Machine-learning estimates, not calculations

[ML-predicted r2SCAN+rVV10] Ti6Ge5(011) [Ibam]/Fe2O3(10-11) [R-3c] (remark: this method failed a lab check: work of separation): work of separation (WoS) = 3.1 J/m2
[ML-predicted r2SCAN+rVV10] I-42d ZnCN2(110) on I4/mmm Sr2TiO4(110): work of separation (WoS) = 1.1 J/m2
[ML-predicted r2SCAN+rVV10] SrH2(100) [Pnma]/ZrO2(110) [Pca21]: work of separation (WoS) = 1.7 J/m2
[ML-predicted r2SCAN+rVV10] CoPt(101) [P4/mmm]/PdCu3(111) [Pm-3m]: work of separation (WoS) = 3.8 J/m2
[ML-predicted r2SCAN+rVV10] CuTe(001) [Pmmn]/AgI(111)B [F-43m] (remark: this method failed a lab check: work of separation): work of separation (WoS) = 0.2 J/m2
[ML-predicted r2SCAN+rVV10] P63/m Nb3Te4(10-10) on I-42d SiO2(001) (remark: this method failed a lab check: work of separation): work of separation (WoS) = 1.3 J/m2
[ML-predicted r2SCAN+rVV10] La(001) on a rutile-structured GeO2(110) substrate (remark: this method failed a lab check: a work of adhesion's change between two substrates): interfacial cleavage energy = 2.6 J/m2
[ML-predicted r2SCAN+rVV10] LaGa2(10-11) [P6/mmm]/NiMnSb(100) [F-43m]: work of separation (WoS) = 2.6 J/m2
[ML-predicted r2SCAN+rVV10] Ta5Si3(110) [I4/mcm]/LaPd3(110) [Pm-3m]: work of separation (WoS) = 3.7 J/m2
[ML-predicted r2SCAN+rVV10] Zr(0001) on a C49-structured TiSi2(010) substrate (remark: this method has passed no lab check, and failed one on pairs that react): interfacial cleavage energy = 3.8 J/m2
[ML-predicted r2SCAN+rVV10] I4/mcm Ni2B(101) on Im-3m Mo(100): work of separation (WoS) = 5.2 J/m2
[ML-predicted r2SCAN+rVV10] CdSnAs2(110) [I-42d]/Ca2Si(011) [Pnma]: work of separation (WoS) = 1.4 J/m2